Surrogate-model predictions

surrogate HSE06 gives a complex of barium at a zirconium site and substitutional antimony on the zirconium sublattice in monoclinic ZrO2 a binding energy, neutral complex from neutral partners of 2.8 eV. ML-predicted HSE06 predicts that a nearest-neighbor pair of a F atom at an interstitial site and a N atom occupying an O site in cuprite Cu2O has a binding energy (positive if they attract) (between neutral defects) of 1.26 eV. ML-HSE06 gives a complex of a Ti_Ca substitution and a F atom at an interstitial site in fluorite CaF2 a pair binding energy (Ti_Ca(0) + F_i(-1) → Ti_Ca–F_i(-1)) of 0.36 eV. estimated HSE06 gives La on Ga's site next to Ti on Ga's site in wurtzite GaN in P63mc a pair binding energy for a Fermi level at the valence band's top of 0.08 eV. ML-predicted HSE06 predicts that a nearest-neighbor pair of a Ni interstitial and a vacant S site in bulk 2H-MoS2 has a defect-pair binding energy for v_S(-1) + Ni_i(0) → v_S–Ni_i(-1) of 1.35 eV. surrogate HSE06 gives the Mn_Ga-Nb_In complex in crystalline InGaZnO4, with Ga and Zn ordered in rows a complex binding energy, Mn_Ga(+1) + Nb_In(+2) → Mn_Ga–Nb_In(+3) of -0.45 eV. estimated HSE06 gives Cu on the Ti sublattice with F substituting for O as its nearest neighbour in antiferrodistortive SrTiO3 a binding energy (positive if they attract) (Cu_Ti(0) + F_O(+1) → Cu_Ti–F_O(+1)) of 0.3 eV. ML-HSE06 gives Be on the Ge site paired with Se on the Ge site in zinc-blende SiGe in F-43m (an ordered alloy) a defect-pair binding energy for Be_Ge(-2) + Se_Ge(+2) → Be_Ge–Se_Ge(0) of 1.13 eV. ML-HSE06 gives Ca at a site normally held by In next to the Cr_i defect in In0.5Ga0.5As, with In and Ga in alternate (001) planes (the real alloy is mostly random) a defect-pair binding energy for Ca_In(-1) + Cr_i(+2) → Ca_In–Cr_i(+1) of 0.84 eV. ML-HSE06 gives a nearest-neighbor pair of an O interstitial and Be on the In site in bixbyite In2O3 in Ia-3 a binding energy associated with Be_In(0) + O_i(+1) → Be_In–O_i(+1) of 1.77 eV. ML-HSE06 gives P on O's site next to interstitial Cr in α-Al2O3 a E_B (neutral) of 3.09 eV. estimated HSE06 predicts that Ge at a site normally held by Hf paired with the B_Si substitutional defect at nearest-neighbour distance in HfSiO4 in I41/amd has a E_B (neutral) of 0.37 eV. surrogate HSE06 gives a nearest-neighbor pair of a fluorine interstitial and selenium in place of one oxygen atom in rutile GeO2 a binding energy (positive if they attract) (Se_O(+1) + F_i(0) → Se_O–F_i(+1)) of 1.5 eV. ML-estimated HSE06 gives the first-neighbour pair formed by substitutional Zn on the Ga site and Ta at a site normally held by Ga in 3C-GaP a neutral-state association energy of 1.74 eV. ML-estimated HSE06 predicts that the W_Hf-V_O pair in ferroelectric orthorhombic HfO2 has an association energy for W_Hf(-1) + v_O(0) → W_Hf–v_O(-1) of 1.11 eV. ML-predicted HSE06 gives interstitial Mn next to interstitial vanadium (V, which isn't a vacancy) in diamond cubic Si in Fd-3m a pair binding energy for Fermi level at the conduction band minimum (> 0 is attractive) of 1.29 eV. estimated HSE06 gives the Ge_B-Nb_B pair in cubic BN a stabilization energy of the pair in Ge_B(-1) + Nb_B(0) → Ge_B–Nb_B(-1) of 2.17 eV. ML-estimated HSE06 predicts that a Na atom occupying a Ga site paired with interstitial Li in zinc-blende GaAs has a pair binding energy (Na_Ga(-2) + Li_i(+1) → Na_Ga–Li_i(-1)) of 0.83 eV. ML-HSE06 gives a complex of an Ag atom occupying a Zr site and an Y_Si substitution in zircon, ZrSiO4 a binding energy associated with Ag_Zr(-1) + Y_Si(-1) → Ag_Zr–Y_Si(-2) of 0.6 eV. ML-predicted HSE06 gives an extra, interstitial beryllium atom paired with interstitial potassium in zinc-blende InP a binding energy of the +3 complex of -0.53 eV. ML-HSE06 gives a nearest-neighbor pair of an In_Ge substitution and an Al atom occupying a Ge site in diamond-cubic Ge in Fd-3m a binding energy of the neutral pair of -0.12 eV. ML-HSE06 predicts that Cl on N's site next to Hf on Al's site in wurtzite AlN has an association energy for Cl_N(+1) + Hf_Al(+1) → Cl_N–Hf_Al(+2) of 0.19 eV. surrogate HSE06 predicts that substitutional Sn on the Si sublattice paired with an extra, interstitial Fe atom in quartz (SiO2) in P3221 has an equilibrium binding energy at the valence band's top of 0.35 eV. ML-estimated HSE06 predicts that vanadium (V, which isn't a vacancy) on Si's site next to interstitial Cl in 4H-SiC in P63mc has a pairing energy (vanadium(Si)^0 + Cl(i)^+ -> (vanadium(Si)-Cl(i))^+, positive means attraction) of 1.09 eV. surrogate HSE06 predicts that a missing O atom next to an extra, interstitial K atom in Hf0.5Zr0.5O2 in hafnia's polar orthorhombic form, with Hf and Zr in alternate (001) planes has a fixed-charge binding energy for v_O(-2) + K_i(0) → v_O–K_i(-2) of 1.26 eV. ML-HSE06 gives Be on Mg's site next to Te on O's site in periclase (MgO) a binding energy in the neutral charge state of 1.5 eV. ML-estimated HSE06 predicts that an extra, interstitial oxygen atom beside a gallium vacancy in beta-Ga2O3 in C2/m has a binding energy in the neutral charge state of 2.35 eV. surrogate HSE06 predicts that Ga on Ti's site next to Zn on Ti's site in anatase (TiO2) has a binding energy (positive if they attract) (Fermi level at the host's own trapped hole's level) of 0.58 eV. ML-estimated HSE06 gives the O_i defect and a single W vacancy on neighbouring sites in bulk 2H-WS2 a binding energy (positive if they attract) (v_W(-1) + O_i(0) → v_W–O_i(-1)) of 1.13 eV. ML-estimated HSE06 predicts that the first-neighbour pair formed by a vacant O site and Cd substituting for La in rhombohedral perovskite LaAlO3 has a binding energy of the pair in charge state +1 of 0.77 eV. ML-predicted HSE06 gives Ag at an Y site paired with a Cl_O substitution in cubic Y2O3 in Ia-3 a complex binding energy for total charge +1 of 1.48 eV. ML-HSE06 predicts that a single Zn vacancy in the first coordination shell of an interstitial K atom in wurtzite ZnO in P63mc has a binding energy (positive if they attract) (Fermi level at the valence band's top) of 0.93 eV.